{"compound": "monoclinic Sr2HfMoO6", "space_group": "P21/c, No. 14", "method": "ML-r2SCAN meta-GGA", "mean phonon frequency [cm-1]": 307}